Predictions of a model fitted to DFT for known or invented materials:

When the (101) surface of Zr3Fe5P4 in Pm is calculated with ML-r2SCAN, the surface energy γ is 1.9 J/m2.
When LaLu2Hf3CoSi6 in P2 is calculated with ML-r2SCAN, the K0 is 121 GPa.
When ZnO (0001) with a Pt2Si overlayer is calculated with ML-r2SCAN with HSE06 band edges (remark: this method failed a lab check), the Schottky barrier height for electrons is -0.6 eV.
When P21/m TiS3(10-1) on P-4m2 Si3Ge(210) [diamond structure (310)] is calculated with ML-r2SCAN+rVV10 with HSE06 band edges, the valence band offset (film relative to the substrate) is 0.0 eV.
We ran ML-r2SCAN+rVV10 on the ThN (100)/CaTe (100) interface (remark: this method failed a lab check) and found that its ideal work of separation (W_sep) is 0.7 J/m2.
We ran ML-r2SCAN+rVV10 on C20H24N2O14Rb2 in P-1 and found that its mh is 12 mₑ.
We ran ML-r2SCAN+rVV10 on Os(0001) on SrF2(110) (fluorite structure) (remark: this method failed a lab check) and found that its separation work is 0.5 J/m2.
We ran ML-r2SCAN+rVV10 on amorphous Si61Mg23Sr16 oxide (remark: a learned potential made the glass) and found that its per-atom formation energy is -3.1 eV/atom.
We ran ML-r2SCAN and r2SCAN+rVV10 on CuGaP2S6 in R3 and found that its static dielectric constant ε0 is 11.
When Se-Ge-Sb-Ga glass (20 at.% Ge, 14 at.% Sb and 4 at.% Ga, balance Se) is calculated with ML-r2SCAN+rVV10 (remark: a learned potential made the glass), the Young's modulus is 19 GPa.
When a neutral O-site vacancy in barium aluminum oxide (BaAl10O16) in Cm (oxygen chemical potential at its upper limit) is calculated with ML-r2SCAN, the formation energy E_f is 6.7 eV.
When interstitial O in CaSi(BO3)2 in R-3 is calculated with ML-r2SCAN with HSE06 band edges (remark: further charges may be stable), the (+1/0) CTL above the VBM is 1.0 eV.
When Ti-La-Ta-O glass (cation ratio Ti:La:Ta = 82:15:3) is calculated with ML-r2SCAN+rVV10 (remark: a learned potential made the glass), the Young's modulus is 115 GPa.
We ran ML-r2SCAN on amorphous Sb39La37Ge24 oxide (remark: a learned potential made the glass) and found that its static dielectric constant is 16.
We ran ML-r2SCAN and HSE06 on gadolinium yttrium oxide (Gd3Y5O12) in P1 and found that its static dielectric constant ε0 is 13.
When a dilute Zr solute in Tc in P63/mmc is calculated with ML-r2SCAN, the ΔH_sol (elemental solute reference) is 0.1 eV.
We ran ML-r2SCAN+rVV10 on Si30.7Zr6.7O38.2N24.4 glass (remark: a learned potential made the glass) and found that its per-atom formation energy is -2.2 eV/atom.
We ran ML-r2SCAN+rVV10 on Y2AlThN4H in R-3 and found that its K0 is 143 GPa.
When a ZrS2 (0001)/InAs (110) junction is calculated with ML-r2SCAN+rVV10 with HSE06 band edges, the valence band offset (film relative to the substrate) is -1.3 eV.
We ran ML-r2SCAN with HSE06's shift on Te-Hf-Ga glass (26 at.% Hf and 15 at.% Ga, balance Te) (remark: a learned potential made the glass; this method failed a lab check) and found that its predicted Tauc optical gap is 1.4 eV.
When ML TiS3/WSi2 (110) is calculated with ML-r2SCAN+rVV10, the ideal work of separation (unrelaxed) is 1.9 J/m2.
When RbYBr4 in I4mm is calculated with ML-r2SCAN+rVV10, the mh is 2.1 mₑ.
When Ba-site K in barium oxide (BaO) in Fm-3m (in the growth regime where the defect forms most readily) is calculated with ML-r2SCAN with HSE06 band edges (remark: further charges may be stable), the formation energy with the Fermi level at midgap is -0.7 eV.
When GaAs (100) with an YIr overlayer is calculated with ML-r2SCAN, the areal energy density of the interface is -0.2 J/m2.